Approximate values: calculated results with some random noise added.

[approximate HSE06] The Eb (positive = bound) for Fermi level at the valence band maximum for the (Mg_Zn–N_O) defect complex in ZnO (remark: the host may rearrange around Mg_Zn–N_O(+3); the host may rearrange around N_O(+3)) is -0.10 eV.
What does approximate HSE06 give for the Eb (positive = bound) for Fermi level in the middle of the gap of the (Al_Ge–Si_Ge) defect complex in Ge? about -0.21 eV.
As for the (C_N–In_Ga) defect complex in GaN (remark: C_N–In_Ga(+5) may not be converged; the host may rearrange around C_N(+3)), the Eb (positive = bound) for Fermi level at the valence band maximum with approximate HSE06 comes out at 1.42 eV.
Note that the approximate HSE06 Eb (positive = bound) for Al_Hf^-1 + W_Hf^-3 -> (Al_Hf–W_Hf)^-4 for the (Al_Hf–W_Hf) defect complex in ordered Hf0.5Zr0.5O2 (Pc, modeled as an ordered alloy) (remark: some electrons of Al_Hf–W_Hf(-4) may be the host's own; Al_Hf–W_Hf(-4) may not be converged; some electrons of W_Hf(-3) may be the host's own) is 0.0 eV.
In the case of Zn on In's site next to interstitial F in bixbyite In2O3 (Ia-3) (remark: Zn_In–F_i(+1) can rearrange into a lower defect; Zn_In–F_i can rearrange into a lower defect; the host may rearrange around Zn_In(+1); F_i can rearrange into a lower defect), the Eb (positive = bound) for Zn_In^+1 + F_i^0 -> (Zn_In–F_i)^+1 from approximate HSE06 is 0.36 eV.
Next is the (Ti_Zr–O_i) defect complex in monoclinic ZrO2 (P21/c), where approximate HSE06 puts the Eb (positive = bound) for Ti_Zr^0 + O_i^+2 -> (Ti_Zr–O_i)^+2 at 0.7 eV.
Within the approximate PBE0 approximation, the Eb (positive = bound) for F_O^-1 + Vac_O^-1 -> (F_O–Vac_O)^-2 for the (F_O–Vac_O) defect complex in hafnon (HfSiO4) (remark: the host may rearrange around F_O(-1)) takes the value 0.4 eV.
System: N on O's site next to a vacancy of O in HfO2 (Pca21) (remark: a level of N_O–v_O may be missing); functional: approximate r2SCAN; Eb (positive = bound) for N_O^-1 + Vac_O^+1 -> (N_O–Vac_O)^0: 0.50 eV.
Our approximate r2SCAN estimate of the Eb (positive = bound) for La_Zr^+1 + Ta_Hf^+1 -> (La_Zr–Ta_Hf)^+2 for the (La_Zr–Ta_Hf) defect complex in ordered Hf0.5Zr0.5O2 (Pc, modeled as an ordered alloy) (remark: the host may rearrange around La_Zr–Ta_Hf(+2); the host may rearrange around La_Zr(+1)) is about 0.0 eV.
Approximate r2SCAN puts the Eb (positive = bound) for Bi_Si^+1 + Vac_Si^-1 -> (Bi_Si–Vac_Si)^0 for the (Bi_Si–Vac_Si) defect complex in Si at 2.07 eV.
Estimated Eb (positive = bound) for Hf_Al^-1 + Sc_Al^0 -> (Hf_Al–Sc_Al)^-1 for the (Hf_Al–Sc_Al) defect complex in AlN (approximate HSE06): about 0.8 eV.
